(012)-oriented orthorhombic scandium zinc silicide Sc<sub>2</sub>Zn<sub>3</sub>Si surface in Pmc2<sub>1</sub> | ML-r²SCAN | surface energy: 1.48 J/m²
monoclinic gallium aluminum nitride GaAl<sub>2</sub>N<sub>3</sub> in Cm, Li<sub>Ga</sub> center | ML-HSE06 (remark: further charges may be stable) | transition level above valence band (+1/0): 0.50 eV
Cs3TaTe3S in R3m | ML-r2SCAN+rVV10 | hole mass: 1.39 m_e
orthorhombic dysprosium hafnium manganese nitride Dy<sub>9</sub>Hf<sub>3</sub>Mn<sub>6</sub>N<sub>14</sub> in Cmmm | ML-PBEsol + spin-orbit coupling | resistivity at 300 K: 72 μΩ cm
Se-Sb-As-Ge glass (23 at.% Sb, 21 at.% As and 14 at.% Ge, balance Se) | ML-HSE06 (remark: a learned potential made the glass) | predicted gap without tail states: 1.73 eV
rhombohedral Bi in R-3m, dilute solid solution of calcium | ML-r2SCAN+rVV10 | heat of solution from its element: -0.98 eV
amorphous Ir52Ti48 oxide | ML-r2SCAN+rVV10 (remark: a learned potential made the glass) | Young's modulus: 100 GPa
(401)-oriented monoclinic rubidium carbide Rb<sub>3</sub>C<sub>14</sub> surface in C2/m | ML-r²SCAN | work function: 2.37 eV
ThS<sub>2</sub>I<sub>2</sub> homobilayer | ML-r2SCAN+rVV10 (remark: this method failed a lab check) | work of separation: 0.205 J/m²
zinc germanium tantalum oxide glass (Ge/(Zn+Ge+Ta) = 0.23, Ta/(Zn+Ge+Ta) = 0.21) | ML-r2SCAN+rVV10 (remark: a learned potential made the glass) | Young's modulus: 87 GPa
hexagonal yttrium indium selenide YInSe<sub>2</sub> in P6<sub>3</sub>22 | ML-r²SCAN | static permittivity: 34.4
RuAl(110)/single-layer PtTe<sub>2</sub> junction | ML-r2SCAN+rVV10 with HSE06 band edges (remark: this method failed a lab check) | electron barrier: 0.96 eV
orthorhombic silver molybdenum oxide Ag<sub>2</sub>MoO<sub>4</sub> in Pnnm, Sr<sub>Ag</sub> center | ML-HSE06 (remark: further charges may be stable) | transition level above valence band (+1/0): 2.50 eV
BaTm2S4 in Pnma | ML-r²SCAN | energy of formation: -2.51 eV per atom
tetragonal AgAlGeSe<sub>4</sub> in I-4 | ML-r²SCAN | electronic permittivity by r2SCAN: 6.84
SrF<sub>2</sub>(111) [Fm-3m] covered by NaMgF<sub>3</sub>(001) [Pnma] | ML-r2SCAN+rVV10 with HSE06 band edges | valence offset (film less substrate): -0.31 eV
Sr3Ge6O9N4 in P3 | ML-r²SCAN | static permittivity: 13.1
EuAuHg2 in Cmcm, (100) surface | ML-RPBE | adsorption energy of O by RPBE: -0.25 eV
Zn<sub>0.875</sub>Cd<sub>0.0625</sub>Mg<sub>0.0625</sub>Se/MgSe<sub>0.8125</sub>S<sub>0.1875</sub> heterojunction on GaP<sub>0.625</sub>Sb<sub>0.375</sub>(001) | ML-HSE06 + spin-orbit coupling (remark: this method failed a lab check) | hole barrier from the first layer into the second: 0.82 eV
TlAgTe(100) [Pnma] on a KCl(100) [Fm-3m] substrate | ML-r2SCAN+rVV10 (remark: this method failed a lab check) | work of separation: 0.27 J/m²
(110)-oriented tetragonal V-Cu-Zn-Al compound VCuZnAl surface in P4mm | ML-RPBE | adsorption energy of CO by RPBE: -1.59 eV
Rb3Bi(IO3)6 in P-1 | ML-HSE06 | predicted band gap: 4.48 eV
(100)-oriented orthorhombic Y<sub>7</sub>In<sub>7</sub>Ni<sub>4</sub>GeAu<sub>3</sub> surface in Pmmm | ML-RPBE | adsorption energy of OOH by RPBE: 1.90 eV
Ca15As3Pt2Au11 in P4/mmm | ML-r²SCAN | bulk modulus: 60 GPa